Estimates for ideal, clean interfaces

Crystal, Theory, Remark, Result
palladium(111)/ditungsten carbide (101) interface, ML-estimated r2SCAN+rVV10, "this method has passed no lab check, and failed one on pairs that react", reversible work per unit area to separate the interface into two free surfaces 4.27 J/m²
fcc platinum(100)/cubic trimolybdenum silicide (100) interface, ML-estimated r2SCAN+rVV10, -, work per unit area to separate the interface into two free surfaces 5.35 J/m²
hexagonal lithium phosphide (10-10)/cubic cesium bromide (110) interface, ML-estimated r2SCAN+rVV10, -, work per unit area to separate the interface into two free surfaces 0.31 J/m²
C15 MgCu2(111)/trigonal titanium ditelluride (0001) interface, ML-estimated r2SCAN+rVV10, -, work per unit area to separate the interface into two free surfaces 1.19 J/m²
cubic rhodium silicide (100)/hexagonal thulium(0001) interface, ML-estimated r2SCAN+rVV10, -, work per unit area to separate the interface into two free surfaces 3.76 J/m²
rhombohedral trinickel diselenide (10-11)/cubic barium stannate (110) interface, ML-estimated r2SCAN+rVV10, this method failed a lab check: work of separation, work per unit area to separate the interface into two free surfaces 0.99 J/m²
tetragonal zinc diphosphide (001)/cubic cesium lead fluoride (110) interface, ML-estimated r2SCAN+rVV10, -, work per unit area to separate the interface into two free surfaces 0.48 J/m²
CrB-type tantalum monoboride (001)/tetragonal Mo3B2(110) interface, ML-estimated r2SCAN+rVV10, -, work per unit area to separate the interface into two free surfaces 6.43 J/m²